# Surrogate-model predictions for real and hypothetical materials

We ran ML-r2SCAN+rVV10 on Bi2Zn in C2/m and found that its best-axis ρλ is 9.3 ×10⁻¹⁶ Ω m². When YFe3Co4 in Cmcm is calculated with ML-r²SCAN, the best-axis ρλ is 13.8 ×10⁻¹⁶ Ω m². When Co5Ni in Cm is calculated with ML-r²SCAN, the best-axis ρλ is 6.15 ×10⁻¹⁶ Ω m². When Sc3ZrO in Cm is calculated with ML-r²SCAN, the best-axis ρλ is 28.7 ×10⁻¹⁶ Ω m². We ran ML-r²SCAN on Ca2MgIr4Zr3 in P-4m2 and found that its best-axis ρλ is 18.5 ×10⁻¹⁶ Ω m². When AuFrMg in Cmcm is calculated with ML-r²SCAN, the best-axis ρλ is 20.7 ×10⁻¹⁶ Ω m². When Al2Ge4Pt3Sr3Zn3 in I4mm is calculated with ML-r²SCAN, the best-axis ρλ is 14.9 ×10⁻¹⁶ Ω m². We ran ML-r²SCAN on AlBaLiSi2 in I-4m2 and found that its best-axis ρλ is 52.9 ×10⁻¹⁶ Ω m².